Formula & Symmetry & Case & Method & Remark & Result \\
\hline
Cd(0001)/Pd₂Si(11−21) interface & - & - & ML-r2SCAN+rVV10 & this method failed a lab check & interfacial work of separation 1.8 J m⁻² \\
CaGa4Sb2O12 & I4/m & (100) surface, from the bulk band edges & ML-HSE06 hybrid DFT & - & ionization energy 8.7 eV \\
EuGdAuO₄ & I4mm & - & ML-r2SCAN meta-GGA & - & shear modulus G 49 GPa \\
NaBaIrH₆ & F-43m & temperature: 300 & ML-r2SCAN meta-GGA & - & Tr(κL)/3 of the isotopically pure material at 300 K (BTE, r2SCAN functional) 3.1 W/(m·K) \\